# Properties predicted by machine learning for materials that may not exist

Formula  Functional  Remark  Bond length averaged over all bonds [Å]
amorphous Si51Y49 oxynitride with 18% N  ML-r2SCAN+rVV10  a learned potential made the glass  2.07
non-crystalline Sn₂₀.₅Zn₁₅.₈Zr₂.₃O₆₁.₄  ML-r2SCAN+rVV10  a learned potential made the glass  2.05
non-crystalline Al₃₇.₂B₂.₈O₆₀  ML-r2SCAN+rVV10  a learned potential made the glass  1.79
amorphous Ge17Ga31Se52  ML-r2SCAN+rVV10  a learned potential made the glass  2.48
non-crystalline Al₁₈Ti₈.₁W₅.₃Si₃.₉O₆₀.₉N₃.₉  ML-r2SCAN+rVV10  a learned potential made the glass  1.84
non-crystalline P₁₅.₉Si₁₀.₇Na₈O₆₅.₃  ML-r2SCAN+rVV10  a learned potential made the glass  1.81
non-crystalline Al₁₉.₄Si₉.₉Ge₇.₃O₆₃.₄  ML-r2SCAN+rVV10  a learned potential made the glass  1.75
amorphous Ta57Fe43 oxide  ML-r2SCAN+rVV10  a learned potential made the glass  1.98
amorphous P86Y9Si5 oxide  ML-r2SCAN+rVV10  a learned potential made the glass  1.68
non-crystalline Hf₂₃.₇W₃.₈Zr₃.₂Si₁.₃O₆₇.₉  ML-r2SCAN+rVV10  a learned potential made the glass  2.07
non-crystalline Si₂₃.₅Mg₁₀.₁Y₃.₇O₆₂.₇  ML-r2SCAN+rVV10  a learned potential made the glass  1.84
amorphous molybdenum-tantalum (69 at.% Mo and 31 at.% Ta)  ML-DFT-r2SCAN  a learned potential made the glass  2.93
amorphous Al45Hf22Sr18La15 oxide  ML-r2SCAN+rVV10  a learned potential made the glass  2.17
amorphous cobalt-molybdenum-boron (79 at.% Co, 8 at.% Mo and 13 at.% B)  ML-DFT-r2SCAN  a learned potential made the glass  2.47
non-crystalline Ge₁₉.₇Hf₁₃.₇O₆₆.₇  ML-r2SCAN+rVV10  a learned potential made the glass  1.94
non-crystalline Al₃₅.₈Ti₃.₅O₆₀.₇  ML-r2SCAN+rVV10  a learned potential made the glass  1.83
amorphous zirconium-iron-boron (58 at.% Zr, 14 at.% Fe and 28 at.% B)  ML-DFT-r2SCAN  a learned potential made the glass  2.84
amorphous Hf91Si9 oxide  ML-r2SCAN+rVV10  a learned potential made the glass  2.08
non-crystalline germanium-selenium-sulfur (7 at.% Ge, 18 at.% Se and 75 at.% S)  ML-r2SCAN+rVV10  a learned potential made the glass  2.16
non-crystalline Hf₁₇.₆Si₁₃.₄Mg₁₀.₉O₂₉.₁N₂₉.₁  ML-r2SCAN+rVV10  a learned potential made the glass  2.01
amorphous Si24Ge28Te48  ML-r2SCAN+rVV10  a learned potential made the glass  2.57
non-crystalline silver-tellurium (23 at.% Ag and 77 at.% Te)  ML-r2SCAN+rVV10  a learned potential made the glass  2.88
amorphous Ta44Al30Mg26 oxide  ML-r2SCAN+rVV10  a learned potential made the glass  1.95
amorphous zirconium-tungsten-aluminum-copper (46 at.% Zr, 37 at.% W, 10 at.% Al and 7 at.% Cu)  ML-DFT-r2SCAN  a learned potential made the glass  3.02